# Output of a DFT surrogate for known or invented materials (not first-principles results)

Al1 B2 Ru5 V2 (space group P4/mbm, no. 127)
functional: ML-r²SCAN
predicted energy band gap: 0.00 eV

Sr impurity in HCP Co at T = 750 K
functional: ML-r²SCAN
grain boundary segregation free energy: -1.85 eV

amorphous ZrO2 with a NbTi metal gate, with 2 interfacial O atoms per nm²
functional: ML-r²SCAN
remark: a learned potential made the glass; this method failed a lab check
metal gate effective work function: 3.73 eV

zircon (ZrSiO4), H interstitial defect (H(i))
functional: an ML model of the study of a defect (r²SCAN, against HSE06's band edges)
remark: further charges may be stable
E_f(defect) at E_F = (E_V + E_C)/2 for the most favorable chemical potentials: 1.35 eV

Cd2Zr3O8 (space group C2/m), (11-1) surface
functional: ML-r²SCAN+U+rVV10
ionization potential: 6.91 eV

(0001) Sn1 Sr4 Te5 surface (space group R-3m, no. 166)
functional: ML-r²SCAN+rVV10
ionization potential: 5.18 eV

B5 Sc3 Tl1 (space group R-3m, no. 166)
functional: ML-r²SCAN
G: 103 GPa

C5A3 (Ca5Al6O14), O vacancy (V(O)), optimal growth conditions for forming the defect
functional: ML-r²SCAN with HSE06 band edges
remark: further charges may be stable
formation energy ΔE_f with the Fermi level at the center of the bandgap: -0.34 eV

Ga4CuAs20Ru7 (space group R-3m)
functional: ML-r²SCAN
predicted energy band gap: 0.00 eV

Sc3B4Sb (space group P-3m1)
functional: ML-r²SCAN
predicted energy band gap: 0.00 eV

Br2 Cd1 (space group P3m1, no. 156)
functional: ML-r²SCAN and r²SCAN+rVV10
static dielectric constant κ: 7.5

(10-10) Bi2 Er6 V1 surface (space group P-62m, no. 189)
functional: ML-RPBE
H adsorption energy (RPBE): -0.96 eV